Compound, Symmetry, System, Theory, Remark, Result
intermetallic Rh₇Sn₃, "C2/m, #12", -, ML-r2SCAN, -, bare plasma frequency ω_pl 2.7 eV
erbium lutetium carbide (Er₂LuC₂), "Fddd, #70", (131)-oriented surface, an ML model of the study of adsorption in HSE06+D4 (starting from r2SCAN+rVV10's structures), -, adsorption energy E_ads of CO calculated using HSE06 with the D4 dispersion correction -3.1 eV
NaCFeWO₆, "P2₁, #4", "one carbon and one sodium atom with their lattice sites swapped, charge: 0", ML-r2SCAN+U, -, site-exchange energy for two neighboring atoms 3.9 eV
barium calcium manganese telluride (BaCaMnTe₃), "Cmcm, #63", -, ML-r2SCAN+rVV10, without LO-TO splitting, highest optical phonon frequency at Γ 218 1/cm
scandium molybdenum phosphide (Sc₄MoP₃), "I4/mcm, #140", -, ML-r2SCAN, -, K_0 118 GPa
"amorphous S-Ge-In-Se (32 at.% Ge, 24 at.% In and 7 at.% Se, balance S)", -, -, ML-r2SCAN with HSE06's shift, a learned potential made the glass; this method failed a lab check, predicted Tauc gap 0.6 eV
"ScNiSi on Si(001), with segregated Pt", -, -, ML-r2SCAN with HSE06 band edges, this method failed a lab check, barrier height Φ_Bn 0.4 eV
bilayer MnS, -, -, ML-r2SCAN+rVV10, this method failed a lab check, W_sep 0.38 J m⁻²
PuTi₂TlCu₃S₆, "Cmmm, #65", "one thallium and one sulfur atom with their lattice sites swapped, charge: 0", ML-r2SCAN+rVV10, -, site-exchange energy for two neighboring atoms 3.5 eV
KRbSr8Te9, P2/m, -, ML-r2SCAN, -, K_0 30 GPa
scandium yttrium oxide (ScYO₃), "R3c, #161", -, ML-r2SCAN, -, clamped-ion permittivity ε_∞ computed with the r2SCAN functional 4.1
strontium platinum oxide (SrPt₂O₄), "P4₂/mmc, #131", -, ML-r2SCAN, -, heat of formation -1.3 eV atom⁻¹
VSr/amorphous HfO₂, -, -, ML-r2SCAN, a learned potential made the glass, work of separation with slabs frozen at the interface geometry 2.6 J m⁻²
CdS(100) [F-43m] on a PbTi₃O₇(100) [P2₁/m] substrate, -, -, ML-r2SCAN+rVV10 with HSE06 band edges, -, band offset VBM(CdS) − VBM(PbTi₃O₇) 0.6 eV
SbSe₂, "C2/m, #12", "(110)-oriented surface, from the bulk band edges", ML-r2SCAN+rVV10, -, ionization potential (IP) 5.1 eV
K₂Si₂O₅, "C2/c, #15", -, ML-r2SCAN, -, electronic part of the relative permittivity (ε_el) 2.3